Neural-network predictions for materials that may not exist:

a-Si₀.₅₁Al₀.₄₉O₀.₈₈N₀.₅₉
functional: ML-HSE
remark: a learned potential made the glass
estimated energy gap including band tails: 4.3 eV